Estimates, from a fitted model

Each compound, then its ML-estimated incompressibility [GPa]
Nb3Au0.11Pt0.89 | 234
NiI (nickel(I) iodide) | 29.2
Mn3Al2(GeO4)3 | 172
Si0.98Ga0.02Te | 30.7
Sr3AlN | 40.9
HfNb2 | 140
CaScSi4N7 | 195
Co0.99Ta3S3Te3 | 63
Cs2SeBr6 | 14.1
Ti2RhB2 | 228
NiPt3Se6 | 70
CaP2C4N4 | 43.5
Fe3V3Cu | 183
Ba2MgSi2S7 | 41.3
Pt8O7 | 218
Nb2S | 164